# ML estimates (not calculations)

ML-DFT (r2SCAN) predicts that a ZrZnAl₂(111) slab (space group I4/mmm) has an E_vac − E_F of 4.12 eV.
ML-DD-RSH-CAM predicts that lithium on the magnesium site in MgZn₃O₄ (space group Cm) (remark: further charges may be stable) has an acceptor ionization energy (0/-1) of 1.73 eV.
ML-DFT (r2SCAN) predicts that Y₁₃InCu₈Rh₂ (space group Pm) has an intraband plasma frequency of 2.14 eV.
ML-HSE06 + spin-orbit coupling predicts that the Al₀.₀₆₂₅Ga₀.₉₃₇₅P₀.₃₇₅Sb₀.₆₂₅/AlₓGa₁₋ₓAs (x = 0.3125) interface, pseudomorphic on GaAs(001) (remark: this method failed a lab check) has a barrier height for electrons going from Al₀.₀₆₂₅Ga₀.₉₃₇₅P₀.₃₇₅Sb₀.₆₂₅ to Al₀.₃₁₂₅Ga₀.₆₈₇₅As of -0.04 eV.
ML-DFT (r2SCAN) predicts that the (100) surface of Zr2TcAl (space group Fm-3m) has an E_vac − E_F of 3.67 eV.
ML-HSEsol gives IrC (space group F-43m) (remark: without LO-TO splitting) a highest phonon wavenumber at q = 0 (without LO–TO splitting) of 679 1/cm.
ML-DFT (r2SCAN) predicts that a LaGa₂As₃(100) slab (space group Cmc2₁) has a γ_surf of 0.56 J m-2.
ML-r2SCAN+rVV10 gives cubic BaF₂ (111) with a cubic SrS (100) overlayer (remark: this method failed a lab check) a work of separation of 0.56 J m-2.
ML-r2SCAN+rVV10 predicts that Ba2PbAlF9 (space group P-1) has a hole eff. mass of 8.9 m_0.
ML-r2SCAN+rVV10 predicts that Bi₉As₆Ir₄Se₆ (space group R-3c) has a bulk modulus of 78 GPa.
ML-DFT (r2SCAN) predicts that a dilute B solute in fcc Au has an E_sol relative to the pure solute element of 1.91 eV.
ML-r2SCAN+rVV10 gives FrLaTe2 (space group R-3m) a formation energy from the elements of -1.72 eV atom⁻¹.
ML-DFT (r2SCAN) gives a neutral missing oxygen atom in CaTi₂O₂N₂ (space group R-3m) (O-rich) an energy of formation of 5.35 eV.
ML-DFT (r2SCAN) gives Cr3Sn4Sb3O20 (space group Cmm2) a predicted energy gap of 1.53 eV.
ML-r2SCAN+rVV10 predicts that the single-layer PbI₂/CuZn (110) interface has a work of adhesion W_adh for rigid separation of 0.27 J m-2.
ML-hybrid DFT (HSE06) gives Hf₂ZrGa₄Sb₄ (space group Pm) a predicted energy gap of 0.00 eV.
ML-r2SCAN with hybrid band edges gives a GaN channel with a Lu₀.₅Zr₀.₅O₁.₅N₀.₁₇ dielectric (remark: a learned potential made the glass; this method failed a lab check) a conduction band offset (Lu₀.₅Zr₀.₅O₁.₅N₀.₁₇ minus GaN) of 1.30 eV.
ML-r2SCAN+rVV10 gives KSn₂Sb₂ (space group R3m) a shear modulus G of 13.7 GPa.
ML-hybrid DFT (HSE06) predicts that Sr₂BV₁₁O₂₂ (space group Amm2) has a predicted energy gap of 1.35 eV.
ML-DFT (r2SCAN) predicts that CuSnO₂ (space group Pmmm) has a formation energy from the elements of -1.03 eV atom⁻¹.
ML-DFT (r2SCAN) gives Cu and Sc on each other's sites in ScCu (space group Pm-3m) (charge: 0) a ΔE for site exchange of a nearby atom pair of 1.96 eV.
ML-r2SCAN+rVV10 predicts that amorphous Sn83Si13Ga4 oxide (remark: a learned potential made the glass) has a formation energy of -1.87 eV atom⁻¹.
ML-DFT (r2SCAN) predicts that amorphous Zn76W16S8 oxide (remark: a learned potential made the glass) has a static dielectric constant of 12.6.